Estimates, from a fitted model

# ML-estimated direct gap [eV]; ML-estimated bulk modulus [GPa]; ML-estimated total thermal conductivity [W/(m K)]; ML-estimated bandgap [eV]; ML-estimated ε_∞
Ru0.99Rh0.01S1.92 = 1.79, 192, 19, 1.4, 13.3
La0.7Bi1.3S3 = 1.53, 51, 0.71, 1.1, 10.8
KInO2 [R-3m, No. 166] = 4.46, 99, 6.1, 3.9, 3.53
Y2AgBiTe5 = 0.86, 40.1, 0.71, 0.58, 13.9
LiFeS2 [I-42d, No. 122] = 1.71, 47.4, 9, 1.3, 6.7
Sr2Os2S7 = 0.86, 53, 1.9, 0.8, 9.2
Al5CuSe8 = 2.52, 48.9, 2.4, 2.7, 5.6
Tl1.41K0.59In2SeS3 = 2.50, 25.9, 0.70, 2.2, 6.2
Rb2KBi(IBr2)2 = 3.08, 12.8, 0.31, 2.4, 3.84
VAu3S4 = 1.55, 40.2, 1.3, 1.2, 7.7
NbFe0.03Lu0.97O4 = 4.22, 184, 2.9, 4.4, 4.62
K2Si2Pt = 0.99, 35.3, 2.3, 0.77, 11.2
SrHoCsSe3 = 3.25, 35.0, 1.3, 3.0, 4.81
SrErTlSe3 = 2.46, 40.7, 0.9, 2.0, 6.7
SnDyCuSe3 = 1.47, 47.5, 0.75, 1.2, 10.0
CaSrSi2O6 = 7.13, 95, 2.9, 7.3, 2.81
Cs2AgBiBr1.2I4.8 = 2.07, 19.2, 0.28, 2.0, 5.4
Ba0.87Sr0.13TiO3 = 3.60, 125, 3.4, 3.3, 5.4
Cs2Se2 = 2.27, 13.7, 0.69, 2.0, 3.67
Si0.096Ge0.882Co0.0011Sb0.0209 = 0.77, 74, 7.8, 0.67, 16.7
Pr4Se3NCl3 = 3.23, 56, 1.1, 2.7, 5.7
MgP2O6 = 8.13, 76, 5.5, 8.5, 2.47
Zr0.9Ir0.1O2 = 2.39, 195, 4.6, 2.8, 4.95
PIrSb = 1.32, 169, 17, 0.9, 17.4
CsTe5.37O0.3 = 0.79, 15.0, 0.42, 0.65, 12.4
SrPdBr4 = 2.34, 22.7, 0.9, 2.0, 3.79
MgYLiS3 = 3.82, 58, 2.3, 3.7, 5.1
BaTbCuSe3 [Cmcm] = 2.15, 49.7, 1.2, 1.9, 6.4
SrBiO(VO4) = 3.61, 49.6, 1.7, 2.8, 4.17
cesium magnesium bromide = 6.08, 14.7, 0.57, 6.5, 2.92
ClIrGa = 2.00, 104, 4.4, 1.7, 9.7
La1.08Bi0.92S3 = 1.36, 60, 0.69, 1.0, 10.5